Estimates, from a fitted model

The ML-estimated optical refractive index of K$_3$VF$_6$ is of order 1.44.
KYMgTe$_3$ exhibits an ML-estimated fundamental gap of 2.1 electron-volts.
- NaBr$_{0.9}$Cl$_{0.1}$: ML-estimated fundamental gap ~ 6.77 electron volts
Thanks — so LiRb2BiBr6 has an ML-estimated second-order elastic constant C11 of 28 GPa, right?
Q: What is the ML-estimated thermal expansion coefficient of Fe$_{0.55}$Co$_{0.45}$Sb$_2$S$_4$?
A: 13.2 ppm/°C.